Machine-learning estimates, not calculations

* α-SnO (space group No. 129), In dopant on a Sn site complexed with a P dopant on an O site: ML-estimated HSE06 hybrid DFT binding energy (positive if they attract) (between neutral defects) 0.49 eV
* zinc-blende CdTe (space group No. 216), Ga dopant on a Cd site complexed with the C interstitial: ML-predicted HSE06 hybrid DFT binding energy (positive if they attract) (Ga_Cd(+1) + C_i(0) → Ga_Cd–C_i(+1)) 0.34 eV
* ordered Hf0.5Zr0.5O2 (space group No. 7), Cd dopant on a Hf site complexed with a vacancy on the O sublattice, an ordered alloy: ML-estimated HSE06 hybrid DFT binding energy (positive if they attract) (Cd_Hf(-2) + v_O(-2) → Cd_Hf–v_O(-4)) 0.78 eV
* rhombohedral LaAlO3 (space group No. 167), Al-on-La antisite complexed with an As dopant on a La site: ML-predicted HSE06 hybrid DFT binding energy (positive if they attract) (Al_La(0) + As_La(+2) → Al_La–As_La(+2)) 0.49 eV